This document contains no calculations or measurements, only machine-learned estimates of what each named method would give. Some random noise has been added.

Next is the Ti_i–Ti_Si pair in diamond cubic Si, where surrogate HSE puts the complex binding energy (positive if bound) for neutral pair from neutral constituents at about 1.7 eV.
Our surrogate r2SCAN+rVV10 estimate of the relaxed work of separation (impurity left on the energetically preferred surface) for NbC (110) coated with Cu (001), with fluorine impurities at 1.3e15 cm⁻² at the boundary (remark: this method has passed no lab check, and failed one on pairs that react) is 1.4 J/m^2.
The surrogate r²SCAN segregation energy (minimum dopant energy over interface sites minus its energy within the semiconductor) for the ZrB12/Si (110) heterointerface hosting bismuth on the Si sublattice (remark: an idealized interface) is about -0.3 eV.
Q: What is the surrogate r²SCAN bulk-to-interface transfer energy (dopant energy at the best interface site minus that in the semiconductor) for one zirconium atom in an interstitial position at the Si (110) face beneath a layer of Y (remark: an idealized interface)? A: -3.85 eV.
The Eb for neutral defects (isolated defects minus complex) that surrogate HSE assigns to the Pd–As complex (Pd_La–As_O) in A-lanthanum oxide is 1.92 eV.
Applied to Ag (111) in contact with TiN (001) across an interface containing nitrogen at a coverage of 0.71 ML (remark: this method has passed no lab check, and failed one on pairs that react), surrogate r2SCAN+rVV10 gives the work of adhesion (energy per area to part the interface into relaxed surfaces, leaving the impurity where the energy is lower) as 0.3 J/m^2.
